PdPb₂ on GaSb(100)
functional: ML-r²SCAN
interfacial energy: 0.5 J/m2